ML estimates for materials that may not exist:

With ML-HSE06, we obtain for cubic KBaGaWO6 in F-43m a predicted band gap of 4.37 eV.
Calculations on orthorhombic Ba2MgTiTe5 in Cmc21 with ML-HSE06 yield a predicted band gap of 0.68 eV.
Calculations on monoclinic phosphorus oxynitride (PON) in Cc with ML-HSE06 yield a predicted band gap of 6.75 eV.
With ML-HSE06, we obtain for monoclinic ZnAlGeN3 in P21 a predicted band gap of 4.04 eV.
With ML-HSE06, we obtain for monoclinic B2TeO6 in P21/c a predicted band gap of 5.16 eV.
With ML-HSE06, we obtain for rhombohedral FeMn2CuO6 in R3 a predicted band gap of 1.12 eV.
With ML-HSE06, we obtain for monoclinic YSiBr5 in P21/m a predicted band gap of 2.80 eV.
With ML-HSE06, we obtain for trigonal NaBaCuF6 in P312 a predicted band gap of 4.21 eV.
With ML-HSE06, we obtain for monoclinic Yb2Te4O11 in C2/c a predicted band gap of 3.78 eV.
Calculations on Rb3MgZrCd2F13 in Fdd2 with ML-DD-r2SCANH with spin-orbit coupling yield a predicted band gap of 10.29 eV.
With ML-HSE06, we obtain for orthorhombic Ca3SiO in Imma a predicted band gap of 0.59 eV.
With ML-GW (G₀W₀@r2SCAN), we obtain for Ag2SiSe3 in Cc a predicted band gap of 1.74 eV.
Calculations on tetragonal Sr2Mn4Ge3Si in P-4m2 with ML-HSE06 yield a predicted band gap of 0.00 eV.
With ML-HSE06, we obtain for monoclinic Ag4CdPt2S7 in Cc a predicted band gap of 1.06 eV.
With ML-HSE06, we obtain for monoclinic SrAu2Cl8 in P2/c a predicted band gap of 2.85 eV.
With ML-HSE06, we obtain for KCdP in P4/nmm a predicted band gap of 1.29 eV.
With ML-HSE06, we obtain for monoclinic Na2SnS3 in C2/m a predicted band gap of 2.62 eV.
With ML-HSEsol, we obtain for monoclinic Cu16Cd7SnSi8Te24S8 in Cm a predicted band gap of 1.16 eV.
With ML-HSE06, we obtain for monoclinic CsAg3TiSe4 in P21/m a predicted band gap of 2.18 eV.
Calculations on orthorhombic Cs2PdInBi2 in Ibam with ML-HSE06 yield a predicted band gap of 0.00 eV.
With ML-HSE06, we obtain for Cu3Te9Mo2Ir in P2/m a predicted band gap of 0.05 eV.
Calculations on monoclinic Li3CaYSnN4 in C2/m with ML-DD-r2SCANH with spin-orbit coupling yield a predicted band gap of 3.45 eV.
With ML-HSE06, we obtain for rhombohedral Pd8OsSb15 in R3 a predicted band gap of 0.00 eV.
With ML-HSE06, we obtain for cubic Ba2YPaO6 in Fm-3m a predicted band gap of 5.39 eV.